Crystal	Space group	Theory	Surface energy [J/m²]
ReTlP(001)	Pnma	ML-r2SCAN meta-GGA	0.28